Estimates for ideal, clean interfaces

orthorhombic CuSe$_2$ (001)/tetragonal Gd$_2$BiO$_2$ (001) by ML-predicted r²SCAN+rVV10 -> ideal work of separation 3.11 J/m2
cubic TmIn$_3$ (110)/cubic La$_2$Zr$_2$O$_7$ (110) by ML-predicted r²SCAN+rVV10 (remark: this method failed a lab check: work of separation) -> ideal work of separation 0.97 J/m2
I4/m Ti5Te4(110) on I4/mmm Mn2Au(001) by ML-predicted r²SCAN+rVV10 -> ideal work of separation 1.56 J/m2
cubic Co$_2$FeAl (110)/trigonal GeO$_2$ (10$\bar{1}$0) by ML-predicted r²SCAN+rVV10 (remark: this method failed a lab check: work of separation) -> ideal work of separation 2.64 J/m2
P42/mnm MgF2(101) on Fm-3m Li3Sb(100) by ML-predicted r²SCAN+rVV10 -> ideal work of separation 0.72 J/m2
rhombohedral Ti$_2$O$_3$ (01$\bar{1}$2)/cubic ZnSe (110) by ML-predicted r²SCAN+rVV10 (remark: this method failed a lab check: work of separation) -> ideal work of separation 0.57 J/m2
hexagonal Cr$_2$AlC (10$\bar{1}$0)/tetragonal BaNb$_4$O$_6$ (001) by ML-predicted r²SCAN+rVV10 -> ideal work of separation 1.27 J/m2
orthorhombic TaB (111)/tetragonal ZnGeAs$_2$ (100) by ML-predicted r²SCAN+rVV10 (remark: this method failed a lab check: work of separation) -> ideal work of separation 2.2 J/m2
cubic CoSi (100)/orthorhombic P (010) by ML-predicted r²SCAN+rVV10 (remark: this method failed a lab check: work of separation) -> ideal work of separation 1.33 J/m2
tetragonal Pa (110)/orthorhombic Nb$_2$C (100) by ML-predicted r²SCAN+rVV10 -> ideal work of separation 4.57 J/m2
P63/mmc Ti2AlN(0001) on Pnma GeSe(001) by ML-predicted r²SCAN+rVV10 (remark: this method failed a lab check: work of separation) -> ideal work of separation 2.96 J/m2
P42/mnm MoO2(001) on Pm-3m YbIn(110) by ML-predicted r²SCAN+rVV10 -> ideal work of separation 2.01 J/m2
trigonal La$_2$O$_3$ (0001)/hexagonal BaAgP (0001) by ML-predicted r²SCAN+rVV10 -> ideal work of separation 0.42 J/m2
orthorhombic MoP$_2$ (010)/tetragonal SrS$_2$ (001) by ML-predicted r²SCAN+rVV10 (remark: this method failed a lab check: work of separation) -> ideal work of separation 1.15 J/m2
hexagonal ScB$_2$ (0001)/rhombohedral MgPSe$_3$ (0001) by ML-predicted r²SCAN+rVV10 (remark: this method failed a lab check: work of separation) -> ideal work of separation 2.66 J/m2
cubic ScAs (100)/tetragonal Zr$_3$Ge (100) by ML-predicted r²SCAN+rVV10 -> ideal work of separation 2.21 J/m2
cubic Rh$_2$P (100)/tetragonal Ca$_2$ZnN$_2$ (001) by ML-predicted r²SCAN+rVV10 (remark: this method failed a lab check: work of separation) -> ideal work of separation 2.01 J/m2
cubic HoHg (110)/tetragonal Ag$_2$BaGeS$_4$ (110) by ML-predicted r²SCAN+rVV10 (remark: this method failed a lab check: work of separation) -> ideal work of separation 2.03 J/m2
Cmcm TaB(010) on Immm CsS(101) by ML-predicted r²SCAN+rVV10 (remark: this method failed a lab check: work of separation) -> ideal work of separation 0.75 J/m2
tetragonal Nb$_5$Ge$_3$ (211)/trigonal Hf$_2$N$_2$S (01$\bar{1}$1) by ML-predicted r²SCAN+rVV10 (remark: this method failed a lab check: work of separation) -> ideal work of separation 1.9 J/m2
orthorhombic FeAl$_6$ (100)/hexagonal Ho (10$\bar{1}$1) by ML-predicted r²SCAN+rVV10 -> ideal work of separation 2.81 J/m2
cubic AlP (110)/cubic K$_3$OI (100) by ML-predicted r²SCAN+rVV10 -> ideal work of separation 1.16 J/m2
cubic SrHg (110)/monoclinic Ni$_3$Sn$_4$ (20$\bar{1}$) by ML-predicted r²SCAN+rVV10 -> ideal work of separation 1.68 J/m2
hexagonal Hf (0001)/tetragonal MoSi$_2$ (001) by ML-predicted r²SCAN+rVV10 -> ideal work of separation 4.36 J/m2
cubic Ta (110)/orthorhombic LaGaO$_3$ (001) by ML-predicted r²SCAN+rVV10 (remark: this method failed a lab check: work of separation) -> ideal work of separation 2.97 J/m2
Fm-3m La(111) on R-3c AlF3(10-11) by ML-predicted r²SCAN+rVV10 (remark: this method failed a lab check: work of separation) -> ideal work of separation 1.32 J/m2
Cmc21 ZrGeTe4(010) on Pm-3m Ca3SnO(110) by ML-predicted r²SCAN+rVV10 -> ideal work of separation 0.93 J/m2
P-1 HfZrO4(001) [baddeleyite (001)] on R-3m B6O(01-12) by ML-predicted r²SCAN+rVV10 -> ideal work of separation 3.53 J/m2
hexagonal Pd$_2$Ge (10$\bar{1}$0)/cubic Ca$_3$BiN (110) by ML-predicted r²SCAN+rVV10 (remark: this method failed a lab check: work of separation) -> ideal work of separation 1.63 J/m2
P4/mmm FePt(001) on Ia-3 AgSbF6(110) by ML-predicted r²SCAN+rVV10 (remark: this method failed a lab check: work of separation) -> ideal work of separation 1.62 J/m2
Ti (0001) on top of HfSiO$_4$ (100) by ML-predicted r²SCAN+rVV10 (remark: this method failed a lab check: a work of adhesion's change between two substrates) -> ideal work of separation 1.95 J/m2
I-4 Ni3P(100) on P4/nmm ThOSe(001) by ML-predicted r²SCAN+rVV10 (remark: this method failed a lab check: work of separation) -> ideal work of separation 1.18 J/m2